Surrogate-model predictions

ML-r2SCAN+rVV10 run on tetragonal Nb₄O₅ (100) on a tetragonal Si₃Ge (112) [diamond structure (110)] substrate (remark: this method failed a lab check: work of separation) finished: work of separation per unit area = 2.82 J m-2
ML-r2SCAN+rVV10 run on cubic PtAl (110) on a hexagonal NiSb (0001) substrate finished: work of separation per unit area = 3.1 J m-2
ML-r2SCAN+rVV10 run on hexagonal Zr (101̄0) on an orthorhombic Ca₂Ge (001) substrate (remark: this method failed a lab check: work of separation) finished: work of separation per unit area = 1.75 J m-2
ML-r2SCAN+rVV10 run on cubic Fe (110) on a cubic Ca₃SnO (100) substrate (remark: this method failed a lab check: work of separation) finished: work of separation per unit area = 1.13 J m-2
ML-r2SCAN+rVV10 run on P4/mmm CoPt(001) on F-43m ScPdSb(110) (remark: this method failed a lab check: work of separation) finished: work of separation per unit area = 2.99 J m-2
ML-r2SCAN+rVV10 run on cubic ScPt (110) on a cubic K₃AuO (110) substrate (remark: this method failed a lab check: work of separation) finished: work of separation per unit area = 1.21 J m-2
ML-r2SCAN+rVV10 run on rhombohedral NiS (022̄1) on a trigonal SrGeTeO₆ (112̄2) substrate (remark: this method failed a lab check: work of separation) finished: work of separation per unit area = 0.68 J m-2
ML-r2SCAN+rVV10 run on orthorhombic V₂C (110) on a tetragonal Nb₅Te₄ (110) substrate finished: work of separation per unit area = 2.37 J m-2